Estimated by a model fitted to DFT

ML-predicted r²SCAN+rVV10 gives ZnF2(100) (P42/mnm)/ScVO4(110) (I41/amd) a work of separation of 1.72 J/m². ML-predicted r²SCAN+rVV10 gives the interface between Rh(001) and Y2O3(110) (bixbyite type) (remark: this method failed a lab check: a work of adhesion's change between two substrates) a work of separation of 1.76 J/m². ML-predicted r²SCAN+rVV10 predicts that NiB(110) (Cmcm)/TiGa3(112) (I4/mmm) has a work of separation of 3.15 J/m². ML-predicted r²SCAN+rVV10 predicts that YMg(110) (Pm-3m)/Y6WO12(10-11) (R-3) (remark: this method failed a lab check: work of separation) has a work of separation of 2.11 J/m². ML-predicted r²SCAN+rVV10 gives P21/c TaON(111) on I4/mmm Ba2ZrO4(001) a work of separation of 0.63 J/m². ML-predicted r²SCAN+rVV10 gives ZnSnP2(100) (I-42d)/Ba2OTe(001) (P4/nmm) a work of separation of 0.31 J/m². ML-predicted r²SCAN+rVV10 predicts that Tl(10-11) (P63/mmc)/FeCo(110) (Pm-3m) has a work of separation of 2.09 J/m². ML-predicted r²SCAN+rVV10 gives the interface between Pd(111) and NbN(110) (rock salt type) (remark: this method has passed no lab check, and failed one on pairs that react) a work of separation of 3.9 J/m². ML-predicted r²SCAN+rVV10 predicts that P63/mmc NbSe2(0001) on Fm-3m Cs2SnCl6(111) (remark: this method failed a lab check: work of separation) has a work of separation of 0.27 J/m². ML-predicted r²SCAN+rVV10 gives Sm(0001) (P63/mmc)/NbSi2(0001) (P6222) a work of separation of 3.13 J/m². ML-predicted r²SCAN+rVV10 predicts that P6/mmm NdGa2(0001) on I-42d AgAlTe2(101) (remark: this method failed a lab check: work of separation) has a work of separation of 1.67 J/m². ML-predicted r²SCAN+rVV10 predicts that the interface between K(110) and MgWO4(−111) (wolframite type) (remark: this method failed a lab check: a work of adhesion's change between two substrates) has a work of separation of 0.73 J/m².